ML-r2SCAN+rVV10 with HSE06 band edges gives Re(0001) on top of ScPO4(100) a barrier height ΦBn of 2.19 eV.

ML-r2SCAN+rVV10 predicts that bilayer Mo2FeCl10 (remark: this method failed a lab check) has an ideal work of separation of 0.212 J/m².

ML-r2SCAN predicts that AuIn8Mg11Sr4 (I-4) has a plasma frequency ωp of 3.09 eV.

ML-HSE06 gives V16Ca3SrK8O48 (P4/nbm) a high-frequency relative permittivity of 3.04.

ML-r2SCAN predicts that melt-quenched amorphous Ge0.74Sr0.26O1.74 (remark: a learned potential made the glass) has a ΔEf of -2.36 eV per atom.

ML-r2SCAN+rVV10 gives K3AlS13 (P2/c) an effective mass of electrons of 2.60 m_0.

ML-r2SCAN with HSE06 band edges predicts that N at the O position in BaGeV2O8 (C2/m) (remark: further charges may be stable) has an acceptor ionization energy (0/-1) of 2.24 eV.

ML-r2SCAN predicts that the (11-26) Pt4Ce3 surface (R-3) has a vacuum work function of 3.10 eV.

ML-r2SCAN+rVV10 gives melt-quenched amorphous Ge0.26Sb0.24Te0.5 (remark: a learned potential made the glass) an energy of formation of 0.06 eV per atom.

ML-r2SCAN+rVV10 gives the 1L HfSe2/Cr(110) interface an unrelaxed interfacial cleavage energy of 1.88 J/m².

ML-r2SCAN gives Ru2Fe8Co (P-31m) a ΔEf of -0.01 eV per atom.

ML-r2SCAN with HSE06 band edges gives Mo at the Ta position in TaRbO3 (C2/m) (remark: further charges may be stable) an acceptor ionization energy (0/-1) of 4.22 eV.

ML-r2SCAN gives a crystalline Ti3TaN4 gate on amorphous Al2O3, interfacial oxygen 4.5 nm⁻² (remark: a learned potential made the glass; this method failed a lab check) an effective metal work function of 5.22 eV.

ML-r2SCAN predicts that amorphous Al48Si34Ti18 oxide (remark: a learned potential made the glass) has a static relative permittivity of 7.9.

ML-r2SCAN predicts that V7Si (Pm-3) has a K0 of 201 GPa.

ML-r2SCAN gives Fe6Al10NbCa4Sr10 (Pm) a ΔEf of -0.06 eV per atom.

ML-r2SCAN predicts that the (100) Ga2SrO4 surface (Ccc2) has an ionization potential (IP) of 5.61 eV.

ML-r2SCAN predicts that GaMnCrC (R3m) has a plasma frequency ωp of 2.26 eV.

ML-r2SCAN+rVV10 with HSE06 band edges predicts that Mo(110) on top of BeAl2O4(101) has a barrier height ΦBn of 4.16 eV.

ML-r2SCAN+rVV10 predicts that monoclinic SrBi2O4(100) with a tetragonal Mo5Ge3(110) overlayer (remark: this method failed a lab check) has a work of separation W_sep of 1.05 J/m².

an ML model of the study of a defect (r2SCAN, against HSE06's band edges) predicts that interstitial Ga in CdZnGe2P4 (I-4) (remark: further charges may be stable) has a defect formation energy at mid-gap under the most favorable growth conditions of 3.38 eV.

ML-r2SCAN+rVV10 with HSE06 band edges predicts that W(110) on top of SrO(001) has a barrier height ΦBn of 1.49 eV.

ML-r2SCAN+D3 predicts that melt-quenched amorphous Ga0.1Te0.39Se0.51 (remark: a learned potential made the glass) has a ΔEf of -0.06 eV per atom.

ML-r2SCAN+rVV10 gives tetragonal CuInSe2(110) with a rhombohedral B6P(01-12) overlayer (remark: this method failed a lab check) a work of separation W_sep of 1.84 J/m².